These calculated values have been blurred a little, so none is exact.

In approximate r2SCAN, the work of adhesion W<sub>ad</sub> for rigid separation associated with crystalline TiWN2 on amorphous ZrO2 (remark: a learned potential made the glass) is about 2.46 J m-2.
For Al<sub>2</sub>O<sub>3</sub> with a largely disordered Ag<sub>3</sub>Ru overlayer, interfacial oxygen 7 nm⁻² (remark: a learned potential made the glass), we find the approximate r2SCAN work of adhesion W<sub>ad</sub> for rigid separation to be about 2.5 J m-2.
For the Zr(10-10)–ML WSi<sub>2</sub>N<sub>4</sub> interface (remark: the sheet didn't stay whole), we find the approximate r2SCAN+rVV10 work of adhesion W<sub>adh</sub> for rigid separation to be 0.65 J m-2.
We consider monolayer arsenene on In(101), for which the approximate r2SCAN+rVV10 work of adhesion W<sub>adh</sub> for rigid separation is 0.70 J m-2.
Applied to HfO<sub>2</sub> with a crystalline Hf<sub>3</sub>ZrC<sub>4</sub> overlayer, interfacial oxygen 4.5 nm⁻² (remark: a learned potential made the glass), approximate r2SCAN gives the work of adhesion W<sub>ad</sub> for rigid separation as about 3.83 J m-2.
Density functional theory with approximate r2SCAN puts the work of adhesion W<sub>ad</sub> for rigid separation for AlAu on amorphous HfO2 (remark: a learned potential made the glass) at about 1.87 J m-2.
Method: approximate r2SCAN; property: work of adhesion W<sub>ad</sub> for rigid separation; structure: Al<sub>2</sub>O<sub>3</sub> with a crystalline HfTa overlayer, interfacial oxygen 4.5 nm⁻² (remark: a learned potential made the glass); value: 3.14 J m-2.
[approximate r2SCAN] The work of adhesion W<sub>ad</sub> for rigid separation for Al<sub>2</sub>O<sub>3</sub> with a crystalline W<sub>3</sub>YC<sub>4</sub> overlayer, interfacial oxygen 7 nm⁻² (remark: a learned potential made the glass) is 2.1 J m-2.
